Machine-learning estimates, not calculations

ML-estimated r2SCAN+rVV10 gives the Cmcm CaAg(001)/Pm-3m MgAu(111) interface a work of separation W_sep of 1.83 J m⁻².
ML-estimated r2SCAN+rVV10 predicts that the Fm-3m Co2FeSi(111)/I-42d cadmium silicon arsenide (110) interface (remark: this method failed a lab check: work of separation) has a work of separation W_sep of 2.92 J m⁻².
ML-estimated r2SCAN+rVV10 gives the Pm-3m SrMg(100)/P6/mmm NbAu2(10-11) interface a work of separation W_sep of 2.67 J m⁻².
ML-estimated r2SCAN+rVV10 gives the Fm-3m iridium(110)/Pnma SRO(010) interface a work of separation W_sep of 3.7 J m⁻².